The numbers that follow are not calculations or measurements: all are machine-learned estimates of what the specified method would give. Some random noise has been added.

For the binding energy of SiGe containing Zn at an interstitial site and the Cu-on-Ge substitution as nearest neighbours (remark: all defects neutral), estimated HSE06 yields 2.0 eV.
In estimated r2SCAN, the bulk-to-interface segregation energy associated with substitutional Mg on the Si site at the interface that Si(110) forms with Ni2Ge (remark: an idealized interface) is -3.4 eV.
Result for a defect pair in Ge with the Sb_Ge substitutional defect next to the Ga-on-Ge substitution, estimated HSE06 level, complex binding energy (sum of the two neutral formation energies minus that of the neutral pair): 1.2 eV.
At the estimated HSE06 level, the pair binding energy (neutral charge states, negative if unbound) for H occupying one Ge site directly beside the Se-on-Si substitution in SiGe, ordered as zinc blende (the real alloy is random) is about 2.8 eV.
For a system consisting of an extra Ag atom between lattice sites at the boundary between Si(001) and a film of Nb (bcc) (remark: an idealized interface), the estimated r2SCAN interfacial segregation energy (energy at the preferred interface site, taking the semiconductor interior as zero) is -1.99 eV.
Our estimated r2SCAN estimate of the dopant segregation energy for In at a site normally held by Si at the interface that SiGe(110) forms with Pd (fcc) (remark: an idealized interface) is about -0.97 eV.
